Surrogate-model predictions

{"formula": "face-centered cubic Au(100)/tetragonal Zr3Te(100)", "xc": "ML-r2SCAN+rVV10", "W_sep [J/m2]": 3.15}
{"formula": "cubic VH2(111)/tetragonal Ta5Ge3(110)", "xc": "ML-r2SCAN+rVV10", "W_sep [J/m2]": 3.41}
{"formula": "face-centered cubic Pt(100)/marcasite-type NiSb2(010)", "xc": "ML-r2SCAN+rVV10", "W_sep [J/m2]": 2.92}
{"formula": "orthorhombic TaNi3(010)/face-centered cubic Pd(100)", "xc": "ML-r2SCAN+rVV10", "W_sep [J/m2]": 4.68}